# ML estimates for known or invented materials

Calculations on rhombohedral Ge₃Au₂S₃ (R3̄, #148) with ML-HSE06 yield a sub-gap reflectivity R of 0.275.
Calculations on monoclinic LaTlSe₃ (P2₁/m, #11) with ML-HSE06 yield a sub-gap reflectivity R of 0.238.